- HgCdAsI in bilayer form: ML-r²SCAN+rVV10 (remark: this method failed a lab check) work of adhesion (W_ad) 0.318 J/m²
- bilayer InOCl: ML-r²SCAN+rVV10 (remark: this method failed a lab check) work of adhesion (W_ad) 0.211 J/m²
- POBr in bilayer form: ML-r²SCAN+rVV10 (remark: this method failed a lab check) work of adhesion (W_ad) 0.173 J/m²
- Cu2I(OH)3 in bilayer form: ML-r²SCAN+rVV10 (remark: this method failed a lab check) work of adhesion (W_ad) 0.606 J/m²
- ThSe2I2 in bilayer form: ML-r²SCAN+rVV10 (remark: this method failed a lab check) work of adhesion (W_ad) 0.209 J/m²
- bilayer WCu2Se4: ML-r²SCAN+rVV10 (remark: this method failed a lab check) work of adhesion (W_ad) 0.311 J/m²
- bilayer MnI4O12: ML-r²SCAN+rVV10 (remark: this method failed a lab check) work of adhesion (W_ad) 0.733 J/m²
- NaRe2O4F7 in bilayer form: ML-r²SCAN+rVV10 (remark: this method failed a lab check) work of adhesion (W_ad) 0.291 J/m²
- PdS2 in bilayer form: ML-r²SCAN+rVV10 (remark: this method failed a lab check) work of adhesion (W_ad) 0.400 J/m²
- MgNbSe3 in bilayer form: ML-r²SCAN+rVV10 (remark: this method failed a lab check) work of adhesion (W_ad) 0.330 J/m²
- CaHBr in bilayer form: ML-r²SCAN+rVV10 (remark: this method failed a lab check) work of adhesion (W_ad) 0.278 J/m²
- RbMo2O2Br6 in bilayer form: ML-r²SCAN+rVV10 (remark: this method failed a lab check) work of adhesion (W_ad) 0.226 J/m²